Estimates for ideal, clean interfaces

Cmcm TaB(010) on P-421m BaS3(101) was studied in ML-r²SCAN+rVV10 (remark: this method failed a lab check: work of separation), where its work of separation equals 3.09 J/m².
gadolinium niobate (110) deposited on cobalt(II) fluoride (100) was studied in ML-r²SCAN+rVV10, where its work of separation equals 1.29 J/m².
molybdenum disilicide (101) deposited on VIr3 (111) was studied in ML-r²SCAN+rVV10, where its work of separation equals 4.55 J/m².
magnesium silicon arsenide (100) deposited on AlGaN2 (010) [wurtzite (10-10)] was studied in ML-r²SCAN+rVV10, where its work of separation equals 1.58 J/m².
t-ZrO2 (100) deposited on bismuth silicon oxide (110) was studied in ML-r²SCAN+rVV10, where its work of separation equals 1.47 J/m².
Within ML-r²SCAN+rVV10, iridium (110) deposited on LiZn (100) is found to have a work of separation of 3.87 J/m².
tungsten disilicide (110) deposited on Co2MnAl (111) was studied in ML-r²SCAN+rVV10, where its work of separation equals 4.36 J/m².
Within ML-r²SCAN+rVV10, bismuth oxytelluride (101) deposited on lithium cyanamide (101) is found to have a work of separation of 0.4 J/m².
Within ML-r²SCAN+rVV10, ruthenium dioxide (110) deposited on BaPd (111) is found to have a work of separation of 2.39 J/m².
AuSn (0001) deposited on calcium chromate (100) was studied in ML-r²SCAN+rVV10 (remark: this method failed a lab check: work of separation), where its work of separation equals 0.48 J/m².
zirconium carbide (100) deposited on SrPd5 (10-10) was studied in ML-r²SCAN+rVV10, where its work of separation equals 3.06 J/m².
Within ML-r²SCAN+rVV10, aluminum (110) deposited on tantalum dioxide (100) is found to have a work of separation of 1.52 J/m².
sodium (110) bonded to palladium silicide (0001) was studied in ML-r²SCAN+rVV10 (remark: this method has passed no lab check, and failed one on pairs that react), where its work of separation equals 1.49 J/m².
Within ML-r²SCAN+rVV10, Ba2Nb5O9 (001) deposited on manganese arsenide (10-10) is found to have a work of separation of 0.82 J/m².
Within ML-r²SCAN+rVV10, molybdenum (111) deposited on AuZn (110) is found to have a work of separation of 3.46 J/m².
P63/mmc Cr2AlC(0001) on Fm-3m CaF2(111) was studied in ML-r²SCAN+rVV10 (remark: this method failed a lab check: work of separation), where its work of separation equals 0.79 J/m².
Within ML-r²SCAN+rVV10, CuAu (101) bonded to dititanium nitride (101) (remark: this method has passed no lab check, and failed one on pairs that react) is found to have a work of separation of 2.79 J/m².
Within ML-r²SCAN+rVV10, P213 RhSi(100) on Fm-3m PtIn2(110) is found to have a work of separation of 2.15 J/m².
Within ML-r²SCAN+rVV10, Ba2ZrS4 (110) deposited on indium monoselenide (0001) (P6_3/mmc) is found to have a work of separation of 0.23 J/m².
Pm-3m K3OI(100) on Pbca PdSe2(001) was studied in ML-r²SCAN+rVV10, where its work of separation equals 0.76 J/m².
manganese antimonide (10-10) deposited on titanium aluminide (001) was studied in ML-r²SCAN+rVV10, where its work of separation equals 3.03 J/m².
Within ML-r²SCAN+rVV10, Pm-3m BaMoO3(100) on Fm-3m Co2MnSi(110) is found to have a work of separation of 2.18 J/m².
Within ML-r²SCAN+rVV10, ruthenium dioxide (101) deposited on Hf2Ge (112) is found to have a work of separation of 5.07 J/m².
NbIr3 (110) deposited on yttrium fluoride (010) was studied in ML-r²SCAN+rVV10 (remark: this method failed a lab check: work of separation), where its work of separation equals 0.72 J/m².